Machine-learning estimates, not calculations

bixbyite In2O3, nearest-neighbor pair of Te at an O site and Mo on the In site
functional: ML-HSE06
remark: shallow levels aren't counted
transition level below conduction band (+5/+3): 2.13 eV

4H-SiC, Al at a site normally held by Si and Mo on the Si sublattice on neighbouring sites
functional: ML-estimated HSE06
energy released by the reaction Al_Si(-1) + Mo_Si(+1) → Al_Si–Mo_Si(0): 0.56 eV

monoclinic Ga2O3, complex formed by substitutional B on the Ga site and vanadium in an interstitial position
functional: surrogate HSE06
remark: shallow levels aren't counted
charge-state transition level (2+/1+) referenced to the VBM: 3.22 eV

Hf0.5Zr0.5O2 in hafnia's polar orthorhombic form, with Hf and Zr in alternate (001) planes, Cr_i defect and substitutional Zn on the Hf site side by side
functional: surrogate HSE06
binding energy (positive if they attract) (Zn_Hf(0) + Cr_i(+4) → Zn_Hf–Cr_i(+4)): 2.63 eV

wurtzite GaN, I in place of one N atom paired with Sn replacing a Ga atom
functional: estimated HSE06
energy released by the reaction I_N(0) + Sn_Ga(+1) → I_N–Sn_Ga(+1): 0.06 eV

wurtzite AlN, complex of As replacing a N atom and a C_Al substitution
functional: ML-HSE06
binding energy (positive if they attract) (As_N(0) + C_Al(+1) → As_N–C_Al(+1)): 1.99 eV

hexagonal La2O3, single H interstitial immediately neighbouring a single Nb atom replacing La
functional: estimated HSE06
neutral-state association energy: 2.78 eV

α-Al2O3 (R-3c), single Se atom replacing O paired with the Zn_Al substitutional defect at nearest-neighbour distance
functional: ML-estimated HSE06
remark: shallow levels aren't counted
transition level above valence band (+4/+3): 0.1 eV